Estimated by a model fitted to DFT

{"compound": "monoclinic HfO2", "space_group": "P21/c", "system": "Si occupying one O site and a single Sc atom replacing Hf on neighbouring sites", "method": "ML-estimated HSE06", "complex binding energy, Sc_Hf(-1) + Si_O(+2) → Sc_Hf–Si_O(+1) [eV]": 1.18}